# A fitted model's guesses for possibly hypothetical materials (not simulated directly)

When Ca on Al's site in Ca11Al14O32 (C2) is calculated with ML-r2SCAN with HSE06 band edges (remark: further charges may be stable), the (0/-1) thermodynamic transition level above the valence band edge is 2.04 eV.
When melt-quenched amorphous Si–Al–Ti–O–N (20.9 at.% Si, 15.8 at.% Al, 2.8 at.% Ti, 39.3 at.% O and 21.2 at.% N) is calculated with ML-hybrid DFT (HSE06) (remark: a learned potential made the glass), the estimated E$_{gap}$ (incl. tail states) is 3.33 eV.
We ran ML-r2SCAN with hybrid band edges on the single-layer WS$_{2}$–amorphous Al$_{0.7}$Sc$_{0.3}$O$_{1.5}$ interface (remark: a learned potential made the glass; this method failed a lab check) and found that its electron barrier height is 2.11 eV.
When OsNbO4 (P21) is calculated with ML-DFT (r2SCAN), the estimated band-gap energy is 0.00 eV.
When Hf5Zr15Se37S (P1) is calculated with ML-r2SCANh, the estimated band-gap energy is 0.51 eV.
We ran ML-HSE06 + spin-orbit coupling on GaAs/In0.5Al0.375Ga0.125As on In0.25Al0.75As(001) (remark: this method failed a lab check) and found that its valence band offset ΔE$_{v}$ (positive if lower in In$_{0.5}$Al$_{0.375}$Ga$_{0.125}$As) is 0.21 eV.
When melt-quenched amorphous LaSbTeS (atomic ratio La:Sb:Te:S = 8:21:51:20) is calculated with ML-r2SCAN+D3 (remark: a learned potential made the glass), the estimated band gap excluding tail states is 1.14 eV.
We ran ML-r2SCAN with HSE06 band edges on a ScPd/GaN(10-10) Schottky contact (remark: this method failed a lab check) and found that its n-type Schottky barrier height is 0.66 eV.
When melt-quenched amorphous GaSbTeSe (atomic ratio Ga:Sb:Te:Se = 18:8:47:27) is calculated with an ML model of a learned potential, the dens. is 5.32 g/cm³.
When Zn$_{3}$CoSc (100) (P-1) is calculated with an ML model of the study of adsorption in HSE06 (starting from r2SCAN's structures), the HSE06-calculated hydrogen adsorption energy ΔE_H is -0.58 eV.
We ran ML-hybrid DFT (HSE06) on GaTmCa$_{2}$Se$_{5}$ (Cmc2$_{1}$) (remark: 4f levels left out) and found that its estimated band-gap energy is 2.14 eV.
When CuLa$_{2}$ (001) (I4/mmm) is calculated with ML-DFT (r2SCAN), the work function Φ is 3.09 eV.
When the Ta(110)–C-ended W$_{2}$C(110) interface is calculated with ML-r2SCAN+rVV10 (remark: this method failed a lab check), the W$_{sep}$ is 4.68 J/m².
We ran ML-r2SCAN with HSE06 band edges on a Ti$_{3}$Cu$_{4}$/4H-SiC(000-1) Schottky contact (remark: this method failed a lab check) and found that its n-type Schottky barrier height is 1.13 eV.
When melt-quenched amorphous Si–Al–La–Ti–O–N (20.8 at.% Si, 12.4 at.% Al, 4 at.% La, 2.8 at.% Ti, 36.6 at.% O and 23.4 at.% N) is calculated with ML-DFT (r2SCAN) (remark: a learned potential made the glass), the formation energy E$_{f}$ is -2.31 eV per atom.
We ran ML-r2SCAN+rVV10 with HSE06 band edges on MgTe(10-10) covered by TiH$_{2}$(101) (remark: this method failed a lab check) and found that its n-type Schottky barrier height is 1.39 eV.
When sulfur replacing nitrogen in Ge$_{7}$PN$_{14}$O$_{2}$ (Pa-3) is calculated with ML-r2SCAN with HSE06 band edges (remark: further charges may be stable), the (+1/0) thermodynamic transition level above the valence band edge is 2.05 eV.
When the interface of In$_{0.125}$Ga$_{0.875}$As$_{0.625}$Sb$_{0.375}$ with AlSb, coherently strained to (001)-oriented InP is calculated with ML-HSE06 + spin-orbit coupling (remark: this method failed a lab check), the conduction band offset ΔE$_{c}$ (positive if lower in In$_{0.125}$Ga$_{0.875}$As$_{0.625}$Sb$_{0.375}$) is 0.51 eV.
We ran ML-DFT (r2SCAN) on a-SiO$_{2}$/(Rb,Ta)O$_{x}$/a-HfO$_{2}$ (Rb:Ta = 75:25 in the interlayer) (remark: a learned potential made the glass; this method failed a lab check; the HfO2 is largely crystalline) and found that its ΔV$_{T}$ is -1.589 V.
We ran ML-r2SCAN+rVV10 with HSE06 band edges on HgCdTe$_{2}$(100) [zincblende (110)] covered by MnPt(110) (remark: this method failed a lab check) and found that its n-type Schottky barrier height is -0.46 eV.
We ran ML-r2SCAN+rVV10 on InCd$_{6}$Mn$_{2}$SiTe$_{11}$ (P-1) and found that its G is 11.7 GPa.
We ran ML-r2SCAN+rVV10 on MgCl$_{2}$(0001) on AlF$_{3}$(01-12) (remark: this method failed a lab check) and found that its W$_{sep}$ is 0.14 J/m².
We ran ML-DFT (r2SCAN) on the (114) surface of La3Au8 (Immm) and found that its energy of hydrogen adsorption with the regularized-restored SCAN (r²SCAN) functional is -0.19 eV.
We ran ML-DFT (r2SCAN) on crystalline Hf3Ta on amorphous Al2O3 with 4.5 O/nm² between them (remark: a learned potential made the glass; this method failed a lab check) and found that its WF_eff is 3.64 eV.
When BeCdHg$_{2}$S$_{4}$ (I-42m) is calculated with ML-r2SCAN+rVV10, the average LTC at room temperature excluding isotope scattering, from r2SCAN Boltzmann transport calculations is 1.07 W m⁻¹ K⁻¹.
When Be$_{2}$CdS$_{3}$ (Cmc2$_{1}$) is calculated with ML-DFT (r2SCAN), the G is 44.1 GPa.
When single-layer WSSe (S side down) in contact with HfTe$_{2}$ is calculated with ML-r2SCAN+rVV10, the work of separation without relaxation is 0.26 J/m².
We ran ML-DFT (r2SCAN) on a W$_{3}$Cd electrode on amorphous HfSiO$_{4}$, with 2 interfacial O atoms per nm² (remark: a learned potential made the glass; this method failed a lab check) and found that its WF_eff is 4.45 eV.
When the interface of PbSn$_{0.25}$Ti$_{0.75}$O$_{3}$ with LaGaO$_{3}$, coherently strained to (001)-oriented PbSnO$_{3}$ is calculated with an ML model of a dielectric-dependent hybrid + spin-orbit coupling (remark: this method failed a lab check), the valence band offset ΔE$_{v}$ (positive if lower in LaGaO$_{3}$) is 0.90 eV.
We ran ML-DFT (r2SCAN) on CaAl2SnN4 (I-42m) and found that its B$_{0}$ is 149 GPa.
When GaLi$_{3}$K$_{2}$O$_{4}$ (Ibam) is calculated with ML-hybrid DFT (HSE06), the estimated band-gap energy is 5.48 eV.
We ran ML-DFT (r2SCAN) on the (-112) surface of GdY2TaO7 (P-1) (from the bulk band edges) and found that its ionization potential is 6.66 eV.